# Neural-network predictions for known or invented materials

Calculations on Al on Zn's site in ZnGeP2 (I-42d) with ML-hybrid DFT (HSE06) (remark: further charges may be stable) yield a (1+/0) level relative to the valence band maximum of 1.9 eV.
Calculations on a Sr-on-Zn antisite (SrZn) in SrZn2As2O8 (#14) with ML-r²SCAN with HSE06 band edges (remark: further charges may be stable) yield a (1+/0) level relative to the valence band maximum of 1.1 eV.
Calculations on a S-on-Ni antisite (SNi) in OsNiZrK2S4 (#2) with ML-hybrid DFT (HSE06) (remark: further charges may be stable) yield a (1+/0) level relative to the valence band maximum of 0.2 eV.
Calculations on a F substitutional on O (FO) in Au2Se3O10 (#36) with ML-r²SCAN+rVV10 with HSE06 band edges (remark: further charges may be stable) yield a (1+/0) level relative to the valence band maximum of 2.1 eV.
Calculations on an Y substitutional on Zr (YZr) in ZrO2 (zirconia) (#14) with ML-DFT (r2SCAN) (remark: further charges may be stable) yield a (1+/0) level relative to the valence band maximum of 0.4 eV.
Calculations on a native P interstitial (P_i) in MgSiP2 (magnesium silicon phosphide) (#122) with ML-hybrid DFT (HSE06) (remark: further charges may be stable) yield a (1+/0) level relative to the valence band maximum of 1.0 eV.
With ML-r²SCAN with HSE06 band edges, we obtain for F on O's site in MgSeO4 (Cmcm) (remark: further charges may be stable) a (1+/0) level relative to the valence band maximum of 2.5 eV.
Calculations on I on Te's site in Tl2SrTe2 (P-3m1) with ML-DD-RSH-CAM (remark: further charges may be stable) yield a (1+/0) level relative to the valence band maximum of 1.4 eV.